Every entry in this file is a machine-learned estimate of what the listed functional would return, not a calculated or measured result. Some random noise has been added.

Next is one Ga atom in place of a host Si atom at the boundary between Si(100) and a film of BeAu (remark: an idealized interface), where ML-estimated r²SCAN puts the dopant segregation energy at about -0.98 eV.
For the relaxed film-substrate work of separation for Hf-terminated SrHfO$_{3}$(101) covered first with an amount of Cl equivalent to 0.89 ML and then with W(110) (remark: this method failed a lab check: a work of adhesion's change between two substrates), the ML-estimated r²SCAN+rVV10 value is 0.6 J/m^2.
The ML-estimated HSE result for the pairing energy (positive means attraction) for neutral defects of Ba on Si's site next to interstitial Ag in zinc-blende SiGe (F-43m, an ordered alloy) is 2.3 eV.
The pairwise binding energy for In on the W sublattice directly beside one Au atom adsorbed on the sheet in monolayer WS$_{2}$ (remark: all defects neutral), according to ML-estimated HSE, is 1.18 eV.
The ML-estimated HSE functional places the sequential binding energy (energy with which the preformed neutral cluster holds one further neutral interstitial) for the complex formed when an interstitial Mo atom joins a dopant-vacancy complex of composition S2V in Si-I at 1.86 eV.
Turning to NbSi$_{2}$ on SiGe(100) with a single Pd interstitial at the interface (remark: an idealized interface), the ML-estimated r²SCAN dopant segregation energy (positive if the dopant prefers the semiconductor interior to every interface site) amounts to -1.7 eV.
The pairing energy (neutral pair from neutral constituents, positive means attraction) obtained with ML-estimated HSE for a B atom occupying a Ge lattice site neighboring Nb in an interstitial position (B$_{Ge}$–Nb$_{i}$) in zinc-blende Si$_{0.5}$Ge$_{0.5}$ (ordered alloy structure) is 1.19 eV.
For the minimum segregation energy (interface minus semiconductor interior, at the most favourable site) for interstitial Ti sitting between the Yb$_{3}$Si$_{5}$ (AlB2 type with ordered vacancies) film and the SiGe(100) surface (remark: an idealized interface), the ML-estimated r²SCAN value is -1.21 eV.
With exchange and correlation described by ML-estimated HSE, the E_bind for neutral defects (positive = bound) for the Na_i-Ga_Si associate in diamond cubic Si (#227) is 1.61 eV.
For one Sb atom in place of a host Ge atom sitting between the Hf$_{5}$Ge$_{3}$ film and the Ge(111) surface (remark: an idealized interface), the best-site segregation energy at the ML-estimated r²SCAN level of theory is about -0.71 eV.
The predicted incremental binding energy (separate cluster and interstitial minus the combined complex, all neutral) for a cluster of three In substituted next to a vacancy in diamond-cubic Ge after capturing a single Mo interstitial, using ML-estimated HSE, is 2.4 eV.
